Estimates, from a fitted model

# ML-estimated c lattice parameter [Å]; ML-estimated Debye temperature [K]; ML-estimated bulk modulus [gigapascals]
YSiBO5 [P31]: 6.54 674 165
CaCuBi2 [I4/mmm]: 11.60 167 51
LuMnPO [P4/nmm]: 8.85 290 93
Gd3CrO6Br3 [P63/m]: 7.18 269 78
SrCaSbF [P4/nmm]: 12.15 260 43.1
K3Cr2LiO8 [P-3m1]: 8.03 310 29.9
Ba2Cu2Ni(TeO)2 [I4/mmm]: 20.34 195 56
HoAlCo4 [P6/mmm]: 3.883 365 138
CsCeON [R-3m]: 19.96 240 62
Mg0.5Sc1.5P0.72Ir5B2 [P4/mbm]: 3.222 358 268
TbLu6Sn6 [P6/mmm]: 7.17 228 71
GaNa2S4Sr [R3c]: 7.89 278 35.2
Zn0.95Fe0.05S [P63mc]: 7.83 338 77
Ca3ZnNb2O9 [P-3m1]: 8.54 474 146
Mg2PRh3 [R-3m]: 6.21 400 160
MgFe6Ge4 [P-6m2]: 6.67 390 141
GdAl3Bi0.15B3.85O12 [R32]: 7.88 672 189
Yb0.1Gd0.78Ho0.004Er0.016Sc0.1VO4 [I41/amd]: 6.32 406 126
NaCaCO3F [P-62m]: 4.609 443 59
BaMgS2 [P4/nmm]: 9.54 304 51
BaPd2W11O38 [P-31c]: 9.62 304 78
Al5TlBi [P4/mmm]: 9.58 221 54
LaAs2Ir2 [P4/nmm]: 9.25 262 152
BiZnPO [R-3m]: 19.04 206 61